Estimated by a model fitted to DFT

1. beta-trisilicon tetranitride in #176, tin–zinc complex (SnSi–ZnSi): ML-predicted HSE06 complex binding energy for p-type limit, EF = Ev (positive if bound) 0.22 eV
2. cubic red copper oxide in #224, carbon–chlorine complex (CO–ClO): ML-HSE06 complex binding energy for neutral pair from neutral constituents (positive if bound) 1.16 eV